Learned estimates of DFT results for known or invented materials (not first-principles results):

[ML-r2SCAN] AgCa6Mg2 (110) (space group P42/mnm): work function = 2.97 eV
[ML-r2SCAN+rVV10] BaCaSnSb2 (space group Cmc21): plasma frequency = 1.05 eV
[ML-r2SCAN+rVV10] TiN(001)/corundum-type Al2O3(11−20) (remark: this method failed a lab check): work of separation = 1.14 J/m²
[an ML model of the study of a defect (r2SCAN, against HSE06's band edges)] InNaP4Si2 (space group I-4), Ti_Si defect (remark: further charges may be stable): defect's formation energy in mid-gap, under the growth that favours it = 1.32 eV
[ML-r2SCAN with HSE06's shift] amorphous (ZrO2)0.985(La2O3)0.015 (remark: a learned potential made the glass; this method failed a lab check): estimated Tauc gap = 5.06 eV
[an ML model of a dielectric-dependent hybrid+SOC] PbHf0.5Ge0.5O3/AgTaO3 heterojunction, strained to PbTiO3 (001) (remark: this method failed a lab check): electron barrier from the first layer into the second = -0.14 eV
[ML-r2SCAN] AuCu/Ge(110) interface: interface energy = 0.72 J/m²
[ML-r2SCAN] Ho4O4(GaO3)Br (space group P21/c): mean electron effective mass = 0.45 electron masses